Output of a DFT surrogate for known or invented materials (not simulated directly):

When the (310) surface of Y3Be2B4 (C2/m) is calculated with ML-RPBE, the E_ads(H) from RPBE is -1.0 eV. We ran ML-r²SCAN on the (001) surface of Re8RuOs (C2) and found that its r²SCAN ΔE_ads(F) is -1.0 eV. We ran ML-r²SCAN on the (13-3) surface of SiGe8C7 (Cc) and found that its r²SCAN ΔE_ads(O) is -0.4 eV. When the (310) surface of Gd2Rh2Hg (P4/mbm) is calculated with ML-r²SCAN, the CO adsorption energy using the regularized-restored SCAN (r²SCAN) functional is -2.2 eV. We ran ML-RPBE on MgNiIrIn(110) surface (F-43m, No. 216) and found that its E_ads(H) from RPBE is -0.6 eV. When CsNaGa2O4(0001) surface (R-3m, No. 166) is calculated with ML-RPBE, the RPBE-calculated adsorption energy E_ads for OOH is 3.6 eV. When CaCu9Ge2(001) surface (I41/amd, No. 141) is calculated with ML-RPBE, the E_ads(H) from RPBE is -0.2 eV. We ran an ML model of the study of adsorption in HSE06+D4 (starting from r²SCAN's structures) on the (210) surface of PdSbSe (P213) and found that its S adsorption energy (HSE06+D4) is -0.1 eV. We ran ML-RPBE on Be6Al29(01-1) surface (P-1, No. 2) and found that its RPBE-calculated adsorption energy E_ads for OH is -1.1 eV. We ran ML-RPBE on BaNi4Cu7(001) surface (P4mm, No. 99) and found that its RPBE-calculated adsorption energy E_ads for COOH is -1.0 eV. We ran an ML model of the study of adsorption in HSE06+D4 (starting from r²SCAN+rVV10's structures) on KNaBi2Te4(001) surface (P21, No. 4) and found that its CO adsorption energy (HSE06+D4) is -0.3 eV. We ran ML-RPBE on the (011) surface of BaCdAs2O7 (P-1) and found that its RPBE-calculated adsorption energy E_ads for CO is -0.2 eV.